According to ML-r2SCANh, of the electrons alone, at long wavelengths, H2Ti5Mo3O20 [Pnc2, No. 30] has a Δn of 0.148.
According to ML-r2SCAN and r2SCAN+rVV10, AlTeS [P21/c, No. 14] has a Δn of 0.815.
According to ML-HSE06, TaV2O8 [Cm, No. 8] has a Δn of 0.224.
According to ML-HSE06, AgFeF3 [Cmcm, No. 63] has a Δn of 0.032.
At the ML-HSE06 level, NiUO4 [P21/c, No. 14] shows a Δn of 0.141.
According to ML-HSE06, Zn5As8 [R3m] has a Δn of 0.067.
According to ML-r2SCAN0, of the electrons alone, at long wavelengths, MgSiO3 [C2/c] has a Δn of 0.023.
According to ML-HSE06, of the electrons alone, at long wavelengths, Sc9NbTl7CuO28 [P-1, No. 2] has a Δn of 0.168.
According to ML-HSE06, CrRhTeO6 [P42nm, No. 102] has a Δn of 0.190.
At the ML-r2SCAN+U and HSE06 level, LiCrV4O12 [C2/c, No. 15] shows a Δn of 0.093.
At the ML-r2SCAN and r2SCAN+rVV10 level, SnSeS [C2/m, No. 12] shows a Δn of 0.538.
At the ML-r2SCAN and HSE06 level, SrSeF6 [P-1, No. 2] shows a Δn of 0.056.
At the ML-HSE06 level, RbYSe2 [R-3m, No. 166] shows a Δn of 0.224.
According to ML-HSE06, C7H3N2O6Rb [P1, No. 1] has a Δn of 0.310.
At the ML-r2SCAN and r2SCAN+rVV10 level, HgAsP [R3m, No. 160] shows a Δn of 0.560.
According to ML-r²SCAN, V2Te2O7 [Cm, No. 8] has a Δn of 0.251.